Calculated results with some random noise added

Crystal & Space group & Case & Method & Remark & Result \\
\hline
polar orthorhombic HfO2 & - & N_O-Y_Hf complex & approximate HSE06 & - & fixed-charge binding energy for N_O(+2) + Y_Hf(-1) → N_O–Y_Hf(+1) 0.19 eV \\
wurtzite GaN & - & substitutional Al on the Ga site as a nearest neighbour of Li at a site normally held by Ga & approximate HSE06 & - & 0/-1 charge-state transition energy above the VBM -0.08 eV \\
beta-Ga2O3 & C2/m & complex of F in place of one O atom and substitutional Hf on the Ga sublattice & approximate HSE06 & F_O–Hf_Ga(0) has rearranged away from the named sites; at or just beyond a band edge in HSE06 & position of the +2/0 level above the VBM 4.46 eV \\